{"formula": "amorphous SiO2/HfO2 interface modified by an oxide layer of 75 at.% Ca and 25 at.% Cs on a cation basis", "xc": "ML-r2SCAN", "remark": "a learned potential made the glass; this method failed a lab check; the HfO2 is largely crystalline", "ΔV_T [V]": -1.199}
{"formula": "amorphous SiO2/HfO2 interface modified by an oxide layer of 50 at.% U and 50 at.% Zr on a cation basis", "xc": "ML-r2SCAN", "remark": "a learned potential made the glass; this method failed a lab check; the HfO2 is largely crystalline", "ΔV_T [V]": -0.174}
{"formula": "amorphous SiO2/HfO2 with an oxide layer of 75% Ca and 25% Tc", "xc": "ML-r2SCAN", "remark": "a learned potential made the glass; this method failed a lab check; the HfO2 is largely crystalline", "ΔV_T [V]": -0.674}
{"formula": "amorphous SiO2/HfO2 interface modified by an oxide layer of 75 at.% Sm and 25 at.% Be on a cation basis", "xc": "ML-r2SCAN", "remark": "a learned potential made the glass; this method failed a lab check; the HfO2 is largely crystalline", "ΔV_T [V]": -0.399}
{"formula": "amorphous SiO2/HfO2 with an oxide layer of 75% Ta and 25% Tl", "xc": "ML-r2SCAN", "remark": "a learned potential made the glass; this method failed a lab check; the HfO2 is largely crystalline", "ΔV_T [V]": -0.452}
{"formula": "CeO_x-inserted amorphous SiO2/HfO2 at a cation dose of 3.6×10¹⁴ cm⁻²", "xc": "ML-r2SCAN", "remark": "a learned potential made the glass; this method failed a lab check; the HfO2 is largely crystalline", "ΔV_T [V]": -0.486}
{"formula": "amorphous SiO2/HfO2 interface modified by an oxide layer of 75 at.% La and 25 at.% Nd on a cation basis", "xc": "ML-r2SCAN", "remark": "a learned potential made the glass; this method failed a lab check; the HfO2 is largely crystalline", "ΔV_T [V]": -0.631}
{"formula": "amorphous SiO2/HfO2 interface modified by an oxide layer of 75 at.% Lu and 25 at.% C on a cation basis", "xc": "ML-r2SCAN", "remark": "a learned potential made the glass; this method failed a lab check; the HfO2 is largely crystalline", "ΔV_T [V]": -0.279}
{"formula": "amorphous SiO2/HfO2 interface modified by an oxide layer of 75 at.% Ac and 25 at.% W on a cation basis", "xc": "ML-r2SCAN", "remark": "a learned potential made the glass; this method failed a lab check; the HfO2 is largely crystalline", "ΔV_T [V]": -0.513}
{"formula": "amorphous SiO2/HfO2 interface modified by an oxide layer of 75 at.% Mo and 25 at.% V on a cation basis", "xc": "ML-r2SCAN", "remark": "a learned potential made the glass; this method failed a lab check; the HfO2 is largely crystalline", "ΔV_T [V]": -0.240}
{"formula": "amorphous SiO2/HfO2 interface modified by an oxide layer of 75 at.% Yb and 25 at.% Hg on a cation basis", "xc": "ML-r2SCAN", "remark": "a learned potential made the glass; this method failed a lab check; the HfO2 is largely crystalline", "ΔV_T [V]": -0.550}
{"formula": "amorphous SiO2/HfO2 interface modified by an oxide layer of 50 at.% Cs and 50 at.% Tl on a cation basis", "xc": "ML-r2SCAN", "remark": "a learned potential made the glass; this method failed a lab check; the HfO2 is largely crystalline", "ΔV_T [V]": -1.722}
{"formula": "amorphous SiO2/HfO2 interface modified by an oxide layer of 75 at.% Gd and 25 at.% Te on a cation basis", "xc": "ML-r2SCAN", "remark": "a learned potential made the glass; this method failed a lab check; the HfO2 is largely crystalline", "ΔV_T [V]": -0.466}
{"formula": "amorphous SiO2/HfO2 interface modified by an oxide layer of 75 at.% Yb and 25 at.% Lu on a cation basis", "xc": "ML-r2SCAN", "remark": "a learned potential made the glass; this method failed a lab check; the HfO2 is largely crystalline", "ΔV_T [V]": -0.262}
{"formula": "amorphous SiO2/HfO2 interface modified by an oxide layer of 50 at.% Ga and 50 at.% Tc on a cation basis", "xc": "ML-r2SCAN", "remark": "a learned potential made the glass; this method failed a lab check; the HfO2 is largely crystalline", "ΔV_T [V]": -0.064}
{"formula": "amorphous SiO2/HfO2 with an oxide layer of 50% Po and 50% Ta", "xc": "ML-r2SCAN", "remark": "a learned potential made the glass; this method failed a lab check; the HfO2 is largely crystalline", "ΔV_T [V]": -0.803}
{"formula": "amorphous SiO2/HfO2 interface modified by an oxide layer of 50 at.% La and 50 at.% U on a cation basis", "xc": "ML-r2SCAN", "remark": "a learned potential made the glass; this method failed a lab check; the HfO2 is largely crystalline", "ΔV_T [V]": -0.327}
{"formula": "amorphous SiO2/HfO2 with an oxide layer of 75% Dy and 25% Mo", "xc": "ML-r2SCAN", "remark": "a learned potential made the glass; this method failed a lab check; the HfO2 is largely crystalline", "ΔV_T [V]": -0.290}
{"formula": "amorphous SiO2/HfO2 interface modified by an oxide layer of 50 at.% Ca and 50 at.% La on a cation basis", "xc": "ML-r2SCAN", "remark": "a learned potential made the glass; this method failed a lab check; the HfO2 is largely crystalline", "ΔV_T [V]": -0.789}
{"formula": "(Gd,Ho)O_x-inserted amorphous SiO2/HfO2 at a cation dose of 10.9×10¹⁴ cm⁻² (50% Gd, 50% Ho)", "xc": "ML-r2SCAN", "remark": "a learned potential made the glass; this method failed a lab check; the HfO2 is largely crystalline", "ΔV_T [V]": -0.389}
{"formula": "amorphous SiO2/HfO2 interface modified by an oxide layer of 75 at.% Tb and 25 at.% Nb on a cation basis", "xc": "ML-r2SCAN", "remark": "a learned potential made the glass; this method failed a lab check; the HfO2 is largely crystalline", "ΔV_T [V]": -0.285}
{"formula": "amorphous SiO2/HfO2 with an oxide layer of Yb", "xc": "ML-r2SCAN", "remark": "a learned potential made the glass; this method failed a lab check; the HfO2 is largely crystalline", "ΔV_T [V]": -0.253}
{"formula": "amorphous SiO2/HfO2 with an oxide layer of 50% Ag and 50% Ra", "xc": "ML-r2SCAN", "remark": "a learned potential made the glass; this method failed a lab check; the HfO2 is largely crystalline", "ΔV_T [V]": -1.215}
{"formula": "amorphous SiO2/HfO2 interface modified by an oxide layer of 75 at.% Ce and 25 at.% In on a cation basis", "xc": "ML-r2SCAN", "remark": "a learned potential made the glass; this method failed a lab check; the HfO2 is largely crystalline", "ΔV_T [V]": -0.422}
{"formula": "amorphous SiO2/HfO2 interface modified by an oxide layer of 75 at.% Ti and 25 at.% Eu on a cation basis", "xc": "ML-r2SCAN", "remark": "a learned potential made the glass; this method failed a lab check; the HfO2 is largely crystalline", "ΔV_T [V]": -0.143}
{"formula": "amorphous SiO2/HfO2 with an oxide layer of 75% Ce and 25% Ge", "xc": "ML-r2SCAN", "remark": "a learned potential made the glass; this method failed a lab check; the HfO2 is largely crystalline", "ΔV_T [V]": -0.467}
{"formula": "amorphous SiO2/HfO2 interface modified by an oxide layer of 75 at.% Ac and 25 at.% Ba on a cation basis", "xc": "ML-r2SCAN", "remark": "a learned potential made the glass; this method failed a lab check; the HfO2 is largely crystalline", "ΔV_T [V]": -0.826}
{"formula": "amorphous SiO2/HfO2 interface modified by an oxide layer of 75 at.% Rb and 25 at.% Al on a cation basis", "xc": "ML-r2SCAN", "remark": "a learned potential made the glass; this method failed a lab check; the HfO2 is largely crystalline", "ΔV_T [V]": -1.631}
{"formula": "(Ta,Pa)O_x-inserted amorphous SiO2/HfO2 at a cation dose of 3.6×10¹⁴ cm⁻² (50% Ta, 50% Pa)", "xc": "ML-r2SCAN", "remark": "a learned potential made the glass; this method failed a lab check; the HfO2 is largely crystalline", "ΔV_T [V]": -0.207}
{"formula": "amorphous SiO2/HfO2 interface modified by an oxide layer of 75 at.% Zr and 25 at.% Gd on a cation basis", "xc": "ML-r2SCAN", "remark": "a learned potential made the glass; this method failed a lab check; the HfO2 is largely crystalline", "ΔV_T [V]": -0.167}
{"formula": "amorphous SiO2/HfO2 interface modified by an oxide layer of 75 at.% Cs and 25 at.% Zr on a cation basis", "xc": "ML-r2SCAN", "remark": "a learned potential made the glass; this method failed a lab check; the HfO2 is largely crystalline", "ΔV_T [V]": -1.700}
{"formula": "amorphous SiO2/HfO2 interface modified by an oxide layer of 75 at.% Ag and 25 at.% Nb on a cation basis", "xc": "ML-r2SCAN", "remark": "a learned potential made the glass; this method failed a lab check; the HfO2 is largely crystalline", "ΔV_T [V]": -0.860}